Rough figures, taken from calculations and perturbed at random

wurtzite AlN, oxygen atom occupying a nitrogen site beside substitutional germanium on the aluminum sublattice
functional: approximate HSE06
charge-conserving binding energy for Ge_Al(-1) + O_N(-1) → Ge_Al–O_N(-2): 1.65 eV

monoclinic HfO2 (space group P21/c), interstitial H next to interstitial N
functional: approximate HSE06
remark: H_i–N_i can rearrange into a lower defect; N_i can rearrange into a lower defect
binding energy (positive if they attract) (H_i(+1) + N_i(+1) → H_i–N_i(+2)): 0.04 eV

4H-SiC (space group P63mc), 1NN complex of N at a site normally held by C with a single Cl atom replacing C
functional: approximate HSE06
energy lowering upon pairing, Cl_C(-1) + N_C(+1) + e⁻ → Cl_C–N_C(-1): 0.71 eV

β-Ga2O3 (space group C2/m), first-neighbour pair formed by Si occupying one Ga site and Fe occupying one Ga site
functional: approximate HSE06
binding energy (positive if they attract) (Fe_Ga(0) + Si_Ga(+1) → Fe_Ga–Si_Ga(+1)): 0.48 eV

α-Al2O3, one Y atom in place of a host Al atom next to interstitial O
functional: approximate HSE06
remark: Y_Al–O_i(-2) is lower with its parts further apart
complex binding energy for total charge -2: 1.13 eV

diamond cubic Si, In occupying one Si site and substitutional In on the Si site side by side
functional: approximate HSE06
binding energy with the Fermi level at mid-gap: 0.36 eV

monoclinic ZrO2 (space group P21/c), nearest-neighbor pair of C in place of one O atom and an Al_Zr substitution
functional: approximate HSE06
remark: the host may rearrange around Al_Zr–C_O(+5); Al_Zr–C_O(+5) may not be converged; C_O(+6) may not be converged
complex binding energy for total charge +5: 2.94 eV

HfZrO4 (space group Pc), Al_Zr-Ti_Hf complex, an ordered alloy
functional: approximate HSE06
remark: the host may rearrange around Al_Zr–Ti_Hf(+1); the host may rearrange around Al_Zr–Ti_Hf(+2)
+2/+1 level below the conduction band minimum: 4.75 eV